ML estimates for possibly hypothetical materials

ML-r²SCAN run on MgH4C4O4 (space group C2/c) finished: Poisson's ratio σ = 0.275
ML-r²SCAN+rVV10 run on TlCdBrCl2 (space group Cmcm) finished: Poisson's ratio σ = 0.320
ML-r²SCAN run on Hf4GePt6C5 (space group P4/mmm) finished: Poisson's ratio σ = 0.324
ML-r²SCAN run on Mg5Au6Al (space group Immm) finished: Poisson's ratio σ = 0.346
ML-r²SCAN run on Li2CuAsS4 (space group P-3) finished: Poisson's ratio σ = 0.289
ML-r²SCAN run on Ca2AcIrO6 (space group P21/c) finished: Poisson's ratio σ = 0.332
ML-r²SCAN run on Zr3MnN2 (space group P4/mmm) finished: Poisson's ratio σ = 0.234
ML-r²SCAN run on Ra2ZnIn3 (space group Cm) finished: Poisson's ratio σ = 0.245
ML-r²SCAN run on LaRuIn4 (space group Cmcm) finished: Poisson's ratio σ = 0.313
ML-r²SCAN+rVV10 run on BaI2 (space group P3m1) finished: Poisson's ratio σ = 0.335
ML-r²SCAN run on La4Au3Ag (space group Pmm2) finished: Poisson's ratio σ = 0.398
ML-r²SCAN run on La3AlIn2Cu2Ag4S12 (space group Cc) finished: Poisson's ratio σ = 0.335
ML-r²SCAN run on Nb2CoGa3 (space group P63/mmc) finished: Poisson's ratio σ = 0.247
ML-r²SCAN run on LiNbO3 (space group R-3c) finished: Poisson's ratio σ = 0.234
ML-r²SCAN run on Pd3Si2S2 (space group C2/m) finished: Poisson's ratio σ = 0.349
ML-r²SCAN run on LaTi3Mg (space group C2/m) finished: Poisson's ratio σ = 0.296